# Predictions of a model fitted to DFT for known or invented materials

ML-r2SCAN on a learned potential's paths gives lithium hopping between interstitial positions in Li2SiS3 (Cc, monoclinic) (ion charge: 1, path: the easiest) a migration barrier of 0.29 eV.
ML-r2SCAN with HSE06 band edges gives Ga_Bi in CaBi2O4 (Fd-3m, cubic) (remark: further charges may be stable) a (+/0) defect level above the top of the valence band of 0.83 eV.
ML-r2SCAN+rVV10 predicts that the (311) surface of NiRh2O4 (Fd-3m) has a surface energy σ of 2.01 J/m2.
ML-r2SCAN+U on a learned potential's paths gives Ni migration by the vacancy mechanism in NiAl2O5 (P-3) (charge: 3, path: the easiest) a migration barrier of 3.00 eV.
ML-r2SCAN+rVV10 with HSE06 band edges gives LiGaO2(100) with a Bi(0001) overlayer a Schottky barrier to the conduction band of 1.79 eV.
ML-r2SCAN+rVV10 predicts that amorphous Zn18.3Ga14.8In10.5O56.3 (remark: a learned potential made the glass) has a modulus of elasticity in tension of 100 GPa.
ML-DFT-r2SCAN predicts that amorphous Ti10.9Ta8.3Hf7.3Ge5.4O68.1 (remark: a learned potential made the glass) has an ε(0) of 17.9.
ML-r2SCAN+rVV10 gives Tl2GeIBr3 (I4mm, tetragonal) a hole effective mass of 0.161 m_e.
ML-DFT-r2SCAN predicts that SrLi2S2 (P-3m1, trigonal) has a static dielectric constant κ of 8.9.
ML-r2SCAN with hybrid band edges predicts that a 4H-SiC channel with a Zr0.9P0.1O2.05 dielectric (remark: a learned potential made the glass; this method failed a lab check) has an electron barrier height of 0.58 eV.
ML-DFT-r2SCAN gives largely disordered TcZr on a ZrO2 substrate, with 4.5 interfacial O atoms per nm² (remark: a learned potential made the glass) an unrelaxed work of separation of 4.06 J/m2.
ML-DFT-r2SCAN gives LaZn on a ZrO2 substrate (remark: a learned potential made the glass) an unrelaxed work of separation of 3.42 J/m2.